Source of all values: a machine-learned model estimating the named method's output, not calculations or measurements. Some random noise has been added.

The surrogate HSE06 hybrid DFT number for the trap binding energy (last interstitial only, all species neutral, positive if trapped) of an interstitial ruthenium atom attached to a single NV defect in Si is 3.8 eV.
[surrogate HSE06 hybrid DFT] The interstitial trapping energy for a single SeV defect in diamond-cubic Ge (No. 227) with an extra nickel atom between lattice sites attached (remark: all defects neutral) is about 3.02 eV.
Entry for silver at an interstitial site trapped by the vacancy-centred SV cluster in Si: surrogate HSE06 hybrid DFT neutral-interstitial binding energy = 4.3 eV.
Q: What is the surrogate HSE06 hybrid DFT binding energy (positive if they attract) (between neutral defects) for tungsten replacing germanium next to hydrogen replacing silicon in zinc-blende SiGe (ordered alloy structure)? A: 2.4 eV.
Applied to a Se(Si)-O(Si) pair in silicon, surrogate HSE06 hybrid DFT gives the pair binding energy for neutral pair from neutral constituents (positive means attraction) as about 2.19 eV.
Turning to the vacancy-centred NV cluster in diamond-cubic Ge (Fd-3m) with an extra titanium atom between lattice sites attached, the surrogate HSE06 hybrid DFT interstitial detachment energy (cost of moving the added interstitial far from the cluster, all species neutral) amounts to about 4.8 eV.
This section concerns the (Pd$_{i}$–La$_{Ge}$) defect complex in diamond-cubic germanium (Fd$\bar{3}$m, No. 227), whose complex binding energy (positive if bound) for neutral pair from neutral constituents in surrogate HSE06 hybrid DFT is 1.84 eV.
Surrogate HSE06 hybrid DFT | the complex formed by a Cu-for-Si substitution and a Sn-for-Si substitution (Cu(Si)–Sn(Si)) in zinc-blende SiGe (chemically ordered alloy) | E_b for neutral defects (energy cost of separating the pair) | 0.0 eV
[surrogate HSE06 hybrid DFT] The pair binding energy for neutral pair from neutral constituents (> 0 is attractive) for a molybdenum–oxygen defect pair (Mo$_\text{Si}$–O$_\text{i}$) in diamond cubic silicon is 0.3 eV.
With exchange and correlation described by surrogate HSE06 hybrid DFT, the capture energy (drop in energy on adding one neutral interstitial to the neutral cluster) for an extra fluorine atom between lattice sites trapped by the AsV cluster in diamond cubic silicon (Fd-3m, No. 227) is 3.15 eV.
